1. CuHgO₂ (space group P2₁/c, No. 14): ML-DFT-HSE06 predicted band gap 2.50 eV
2. HfW2N4 (space group Pbcm): ML-DFT-r2SCAN hole mass 0.51 m_e
3. BeSiAs₂ (space group I4̄2d, No. 122): ML-r2SCANh static dielectric constant 10.0
4. amorphous Nb₀.₈Ca₀.₂O₁.₆N₀.₄ on 4H-SiC: ML-r2SCAN with hybrid band edges (remark: a learned potential made the glass; this method failed a lab check) electron barrier -0.65 eV